ML estimates for real and hypothetical materials (not simulated directly)

At the ML-r2SCAN+rVV10 level, C10H8CoN6O4Cr2 (P-1) shows a highest longitudinal phonon frequency at gamma of 3219 cm-1.

According to ML-r2SCAN, against HSE06's band edges, interstitial Sc in silicon monophosphide (SiP) (R3m, No. 160) has a defect's deepest level, from the nearer band edge of 0.423 eV.